# Estimates from a network trained on simulations for materials that may not exist

ML-r2SCAN with HSE06 band edges run on HgZnSe2 (P-4m2), Se self-interstitial, growth conditions most conducive to defect formation (remark: further charges may be stable) finished: formation energy with Fermi level in mid gap = 1.52 eV
ML-r2SCAN with HSE06 band edges run on Ba2P4PdPbO16 (Amm2), F substituting for O, growth conditions most conducive to defect formation (remark: further charges may be stable) finished: formation energy with Fermi level in mid gap = 0.43 eV
ML-r2SCAN+rVV10 run on Bi (0001) deposited on Si3N4 (0001) (β-silicon nitride type) (remark: this method failed a lab check) finished: work of separation = 0.41 J/m²
ML-r2SCAN+rVV10 with HSE06 band edges run on Fd-3m MgAl2O4(100) on Cmc21 SrBi2Ta2O9(100) finished: valence offset (film less substrate) = -0.61 eV
ML-r2SCAN+rVV10 with HSE06 band edges run on Fm-3m Ag (100)/P21/c SrNb2O6 (011) interface (remark: this method failed a lab check) finished: electron barrier = 1.08 eV
ML-r2SCAN run on AgCu2AsO4 (Cc) finished: static dielectric constant = 11.1
ML-HSE06 run on LiAlF4 (Cmcm) finished: estimated band gap = 10.07 eV
ML-r2SCAN with HSE06's shift run on amorphous hafnium sodium oxynitride (Hf0.66Na0.34O1.198N0.195) (remark: a learned potential made the glass; this method failed a lab check) finished: estimated Tauc gap = 4.22 eV
ML-HSE06 run on Mg2ZrO3 (P31m) finished: estimated band gap = 0.72 eV
an ML model of a dielectric-dependent hybrid+SOC run on β-Al1.25In0.5Ga0.25O3/β-Ga2O3 on β-AlIn0.25Ga0.75O3(001) (remark: this method failed a lab check) finished: hole barrier from the first layer into the second = -0.08 eV
ML-r2SCAN run on Eu2Ta2TiVCd4 (P4/mmm) finished: plasma frequency = 2.65 eV
ML-r2SCAN run on PbPdP2O7 (Pnma), at 300 K finished: isotopically pure lattice thermal conductivity = 1.49 W/(m K)
an ML model of a dielectric-dependent hybrid+SOC run on β-In0.25Al0.75GaO3/β-Ga1.5Al0.5O3 heterojunction on a (001) β-AlGaO3 substrate (remark: this method failed a lab check) finished: hole barrier from the first layer into the second = 0.01 eV
ML-r2SCAN+rVV10 run on Fddd RuGa2 (001) on top of P63/mmc K3P (0001) (remark: this method failed a lab check) finished: work of separation = 0.90 J/m²
ML-r2SCAN run on Co0.64W0.24Zr0.12 amorphous alloy (remark: a learned potential made the glass; the modulus is about 15% above a fully relaxed glass's) finished: Young's modulus = 161 GPa
ML-r2SCAN with HSE06 band edges run on Cu2BeSiSe4 (I-42m), H interstitial defect, growth conditions most conducive to defect formation (remark: further charges may be stable) finished: formation energy with Fermi level in mid gap = 1.59 eV